Neural-network predictions for known or invented materials:

Q: What does ML-r2SCAN+rVV10 give for TeOCl4 (I4) (300 K)?
A: The 4ph percentage of the scattering rate of heat-carrying modes is 21.8.

Task: estimate the ML-r²SCAN result for SbO3 (R-3c).
Answer: volumetric mass density 5.89 g/cm^3

Q: What does ML-r2SCAN shifted to the HSE06 gap give for RbPSeO5 (P1)?
A: The theoretical maximum power conversion efficiency of a 0.5 μm thick solar cell from direct absorption is 0.0 %.

Q: What does ML-r2SCAN+U shifted to the HSE06 gap give for SrEr2NiO5 (Immm)?
A: The long-wavelength birefringence is 0.042.

Task: estimate the ML-r2SCAN+rVV10 result for BaSe3 (001) [P-421m]/CaSnO3 (001) [Pnma].
Answer: interfacial dipole 0.49 eV

Task: estimate the ML-r²SCAN result for NbV3BiIr3O16 (P1).
Answer: conduction-band effective mass along c 3.0 m0

Q: What does ML-r²SCAN give for MnFeAu2 (I4/mcm)?
A: The modulus of the electron spin polarization P(EF) is 12.5 %.

Task: estimate the ML-r2SCAN+rVV10 result for P-3m1 Sc2C(01-11) on R-3m Bi2Se3(0001).
Answer: interfacial dipole -1.79 eV